Calculated results with some random noise added

Q: What does approximate r2SCAN give for diffusing As interstitials in the -1 charge state in SiO2 (α-quartz)?
A: The migration energy (along [0 0 1]) is 1.44 eV.

Task: estimate the approximate r2SCAN result for K migration by the interstitial mechanism in Y3Al5O12 (space group Ia-3d) (garnet, charge +1) (remark: 1 of the search's elastic bands or relaxations gave no result, which could hide a lower path).
Answer: migration barrier (in all three dimensions) 0.84 eV

Task: estimate the approximate r2SCAN result for Mo atom at an interstitial site with charge +3 in In2O3 (bixbyite, unpaired electrons: 3) (remark: At the lowest form or the saddle a carrier is only weakly bound, and spreads over much of the supercell).
Answer: migration barrier (in all three dimensions) 2.06 eV

Task: estimate the approximate HSE06 result for C interstitial in charge state -2 in litharge-type SnO (remark: In r2SCAN a form with the displaced host atom further from the guest, or the host further rearranged, lies up to 0.8 eV below the lowest compact form).
Answer: hopping barrier for long-range diffusion (within the (0 0 1) plane) 1.28 eV

Q: What does approximate HSE06 give for the +2 state of Ru on interstitial sites in YOF (rhombohedral) (remark: r2SCAN's barrier changed by +0.42 eV from the smaller supercell to the larger, so it may not be converged in the cell's size; In r2SCAN the search met a form with two or more host atoms on other elements' sites, 3.0 eV under the path's top; If the spin changes on the way, to 2 unpaired electrons, the barrier in r2SCAN could be as low as 4.18 eV; If the spin changes on the way, to 2 unpaired electrons, the barrier in HSE06 could be as low as 4.18 eV)?
A: The energy barrier for diffusion (excluding formation) (within the (0 0 1) plane) is 4.66 eV.

Task: estimate the approximate r2SCAN result for the +2 state of Hf in interstitial configuration in zinc-blende ZnS.
Answer: diffusion barrier (in all three dimensions) 0.84 eV

Task: estimate the approximate r2SCAN result for diffusing Pd interstitials carrying total charge 0 in rutile GeO2.
Answer: migration energy (along [0 0 1]) 0.03 eV

Q: What does approximate r2SCAN give for interstitial Cr diffusion in GaN (space group P63mc) (wurtzite, charge +3, unpaired electrons: 3)?
A: The migration barrier (within the (0 0 1) plane) is 2.04 eV.

Q: What does approximate HSE06 give for Si_Ge bound to a nearest-neighbour Ge vacancy in charge state -2 in germanium (unpaired electrons: 2) (remark: The lowest form has the vacancy as far from the guest as the definition allows, so they may repel, and be kept together only by the definition; At the lowest form or the saddle a carrier is only weakly bound, and spreads over much of the supercell; If the spin changes on the way, to 0 unpaired electrons, the barrier in r2SCAN could be as low as 0.39 eV; If the spin changes on the way, to 0 unpaired electrons, the barrier in HSE06 could be as low as 0.41 eV)?
A: The energy barrier for diffusion (excluding formation) (in all three dimensions) is 0.38 eV.

Task: estimate the approximate r2SCAN result for Mo substituting Co and migrating via a Co vacancy in Co (space group P63/mmc) (hcp).
Answer: migration barrier (in all three dimensions) 0.79 eV

Task: estimate the approximate HSE06 result for P_int(-1) in MgO (rock-salt).
Answer: migration barrier (in all three dimensions) 1.19 eV

Task: estimate the approximate r2SCAN result for Fe migration by the interstitial mechanism in Si3N4 (space group P63/m) (β-phase, charge 0, unpaired electrons: 2).
Answer: hopping barrier for long-range diffusion (along [0 0 1]) 0.77 eV

Task: estimate the approximate HSE06 result for migration of interstitial Ni in SiC (space group F-43m) (3C, charge 0).
Answer: activation energy for migration (in all three dimensions) 2.15 eV

Task: estimate the approximate r2SCAN result for migration of interstitial Ag in WSe2 (space group P63/mmc) (bulk 2H, charge +1).
Answer: diffusion barrier (within the (0 0 1) plane) 0.59 eV

Task: estimate the approximate r2SCAN result for the +1 state of F atom at an interstitial site in BAs (space group F-43m) (zinc-blende) (remark: At the lowest form or the saddle a carrier is only weakly bound, and spreads over much of the supercell; The program warned of excitonic_instability at the lowest form or on the highest hop, so an electronic state may not be the lowest).
Answer: hopping barrier for long-range diffusion (in all three dimensions) 1.75 eV

Task: estimate the approximate HSE06 result for Cl on interstitial sites in the -1 charge state in InGaAs2 (space group P-4m2) (ordered zinc-blende) (remark: The lowest form's or the saddle's largest moves, in the smaller cell and then in HSE06, add up to over 0.8 Å, so HSE06's value is less sure).
Answer: rate-limiting migration barrier (within the (0 0 1) plane) 0.55 eV